Surrogate-model predictions

We ran ML-predicted r²SCAN+rVV10 on P63/mmc Mo2GaC(0001) on Fd-3m MgIn2S4(100) (remark: this method failed a lab check: work of separation) and found that its work of separation per unit area is 2.61 J m⁻². When P63/mmc AgAlO2(11-20) on C2/c Nb2O5(001) is calculated with ML-predicted r²SCAN+rVV10, the work of separation per unit area is 1.35 J m⁻². When hexagonal Nb2GaC(0001) with a monoclinic Pd7Se2(001) overlayer is calculated with ML-predicted r²SCAN+rVV10, the work of separation per unit area is 4.17 J m⁻². When monoclinic Pt6Si5(001) with a monoclinic Ir4Si5(001) overlayer is calculated with ML-predicted r²SCAN+rVV10, the work of separation per unit area is 3.48 J m⁻². We ran ML-predicted r²SCAN+rVV10 on tetragonal NbPd3(001) with a cubic TiC(100) overlayer and found that its work of separation per unit area is 3.41 J m⁻². When cubic YZn(110) with a tetragonal TiAl(001) overlayer is calculated with ML-predicted r²SCAN+rVV10, the work of separation per unit area is 3.04 J m⁻². When monoclinic Ta2Se3(10-1) with a cubic LaMg2(110) overlayer is calculated with ML-predicted r²SCAN+rVV10, the work of separation per unit area is 1.47 J m⁻². We ran ML-predicted r²SCAN+rVV10 on Cmc21 Si2N2O(010) on P42/mnm ZnSb2O6(100) and found that its work of separation per unit area is 3.33 J m⁻². We ran ML-predicted r²SCAN+rVV10 on hexagonal Tc(10-11) with an orthorhombic TiSi(001) overlayer and found that its work of separation per unit area is 4.6 J m⁻². We ran ML-predicted r²SCAN+rVV10 on cubic Mo3Si(100) with a cubic VH2(111) overlayer and found that its work of separation per unit area is 2.98 J m⁻². When cubic ZnTe(110) with a bcc Cr(110) overlayer is calculated with ML-predicted r²SCAN+rVV10 (remark: this method failed a lab check: work of separation), the work of separation per unit area is 1.78 J m⁻². We ran ML-predicted r²SCAN+rVV10 on Pmn21 Cu2ZnSiS4(010) on P-3m1 SrMg2As2(0001) and found that its work of separation per unit area is 0.67 J m⁻². We ran ML-predicted r²SCAN+rVV10 on the YF3(111)–Al(111) interface (remark: this method failed a lab check: a work of adhesion's change between two substrates) and found that its interface separation energy is 0.55 J m⁻². We ran ML-predicted r²SCAN+rVV10 on Fd-3m PrPt2(100) on Im-3m Li(100) and found that its work of separation per unit area is 2.28 J m⁻². When rhombohedral Ti5Al2C3(0001) with an orthorhombic ScGe(111) overlayer is calculated with ML-predicted r²SCAN+rVV10, the work of separation per unit area is 3.29 J m⁻². We ran ML-predicted r²SCAN+rVV10 on CsCl-type ErMg(110) with a hexagonal WC(11-20) overlayer and found that its work of separation per unit area is 3.49 J m⁻².